compound; space group; theory; remark; result
TaFe3; Immm; ML-DFT-r2SCAN; -; direction-averaged coefficient of linear thermal expansion (CLTE) at 300 K 8.0 ppm/°C
TiGa₃(001) [I4/mmm]/Cu₂HgSiTe₄(001) [I-42m] Schottky contact; -; ML-r2SCAN+rVV10 with HSE06 band edges; this method failed a lab check; electron Schottky barrier 0.18 eV